| Formula | Symmetry | Functional | ΔE_f [eV per atom] |
|---|---|---|---|
| Ni2Pt6Ga | C2/m | ML-r2SCAN meta-GGA | -0.23 |